Machine-learning estimates, not calculations

With ML-r2SCAN+rVV10, we obtain for face-centered cubic Ag(110) on top of cubic AlAs(111)A (remark: this method failed a lab check: work of separation) an ideal work of separation of 1.25 J/m².
With ML-r2SCAN+rVV10, we obtain for rutile RuO2(101) on top of hexagonal SrAgP(10-10) (remark: this method failed a lab check: work of separation) an ideal work of separation of 0.84 J/m².
With ML-r2SCAN+rVV10, we obtain for Pa-3 PdAs2(110) on Pmc21 ScAlN2(010) [wurtzite (10-10)] (remark: this method failed a lab check: work of separation) an ideal work of separation of 1.84 J/m².
Calculations on Pna21 ZnCl2(010) on Fm-3m KCl(110) with ML-r2SCAN+rVV10 yield an ideal work of separation of 0.54 J/m².
Calculations on orthorhombic FeB(110) on top of face-centered cubic Ni(111) with ML-r2SCAN+rVV10 yield an ideal work of separation of 3.88 J/m².
Calculations on Fm-3m LaTe(100) on Pm-3m TiTc(100) with ML-r2SCAN+rVV10 yield an ideal work of separation of 2.41 J/m².
With ML-r2SCAN+rVV10, we obtain for tetragonal BaWO4(112) on top of orthorhombic Ba2ZnSb2(011) an ideal work of separation of 0.63 J/m².
With ML-r2SCAN+rVV10, we obtain for cubic Ge(100) on top of tetragonal Bi2O2Se(112) an ideal work of separation of 0.9 J/m².